Estimates, from a fitted model

Columns: ML-estimated bulk modulus [gigapascals]; ML-estimated formation enthalpy [eV/atom]
GdSbO4 (C2/c): 150 -2.7
K6PbS4: 22 -1.2
Nd1.88Cr0.12S3: 80 -2.3
NaB(CSb)4 (I41/a): 28 0.45
Al0.8Ni3.792Co2.528Cr0.88: 190 -0.16
LiCeS2 (No. 225): 58 -2.1
FeI3: 13 -0.30
CNd2O: 120 -1.9
Mn0.98Mg0.02O2H2: 43 -1.4
Cs2TeSe4: 14 -0.72
Eu3SbO6: 120 -3.0
RbAlC2N2: 28 -0.41
Ga1.1952Fe0.7968Ta0.0046O3: 200 -2.0
Cs5TeI9: 10 -1.2
Ba2SrTl2(CuO4)2: 110 -1.8
Gd0.96Ce0.04 (Fm-3m): 37 -0.07